Approximate values from a learned model for materials that may not exist (not first-principles results)

| Formula | Space group | Theory | Elastic constant C13 [GPa] |
|---|---|---|---|
| Os2Hg3MnSeBr2O18 | C2/c | ML-r2SCAN+rVV10 | 36 |